Estimates from a network trained on simulations for possibly hypothetical materials.

## Pt4RhPdCu2 [Pc]
ML-r²SCAN results
universal anisotropy index: 0.5

## In0.3125Al0.6875As0.3125P0.6875/Al0.375Ga0.625As0.75Sb0.25 on InP(001)
ML-HSE06 + SOC results
estimated first layer's gap: 1.7 eV

## CdHg₃Ge₄S₃O [P422]
ML-r²SCAN+rVV10 results
electron mass (along c): 0.4 m_e

## Mg5RhAg [P4/mmm]
ML-r²SCAN results
width of hyperbolic range: 0.00 eV